Estimates for ideal, clean interfaces

Calculations on a film of NiSb₂ (110) [Pnnm] on Ti₂AlC (0001) [P6₃/mmc] with surrogate r2SCAN+rVV10 yield an interface separation energy of 3.7 J/m2.

With surrogate r2SCAN+rVV10, we obtain for a film of K₂Pt (110) [Fm3̄m] on Ge₂ON₂ (110) [Cmc2₁] an interface separation energy of 1.8 J/m2.

Calculations on a film of Nb₃Te (111) [Pm3̄n] on Co (111) [Fm3̄m] with surrogate r2SCAN+rVV10 yield an interface separation energy of 3.5 J/m2.

With surrogate r2SCAN+rVV10, we obtain for a film of Co₂B (110) [I4/mcm] on RbTbSe₂ (112̄0) [R3̄m] (remark: this method failed a lab check: work of separation) an interface separation energy of 1.6 J/m2.

Calculations on a film of YSe (100) [Fm3̄m] on W₂B (211) [I4/mcm] with surrogate r2SCAN+rVV10 yield an interface separation energy of 2.3 J/m2.

Calculations on a film of DyH₂ (111) [Fm3̄m] on Bi₂O₂S (110) [Pnnm] with surrogate r2SCAN+rVV10 (remark: this method failed a lab check: work of separation) yield an interface separation energy of 1.6 J/m2.

Calculations on a film of TiSi₂ (010) [Cmcm] on ZrO₂ (110) [Fm3̄m] with surrogate r2SCAN+rVV10 (remark: this method failed a lab check: work of separation) yield an interface separation energy of 2.7 J/m2.

With surrogate r2SCAN+rVV10, we obtain for Ru (0001) deposited on polar orthorhombic hafnia-type ZrO₂ (110) (remark: this method failed a lab check: a work of adhesion's change between two substrates) a work of interfacial separation per unit area of 2 J/m2.

With surrogate r2SCAN+rVV10, we obtain for P-62m Yb3Si5(10-11) on Cmc21 BaZnF4(010) (remark: this method failed a lab check: work of separation) an interface separation energy of 0.7 J/m2.

With surrogate r2SCAN+rVV10, we obtain for a film of Ag (110) [Fm3̄m] on Ti₂N (110) [P4₂/mnm] an interface separation energy of 2.8 J/m2.

Calculations on a film of Y₄C₅ (100) [Pbam] on MgI₂ (0001) [P3̄m1] with surrogate r2SCAN+rVV10 (remark: this method failed a lab check: work of separation) yield an interface separation energy of 0.4 J/m2.

With surrogate r2SCAN+rVV10, we obtain for a film of ZrRh₃ (100) [Pm3̄m] on IrO₂ (110) [P4₂/mnm] an interface separation energy of 4 J/m2.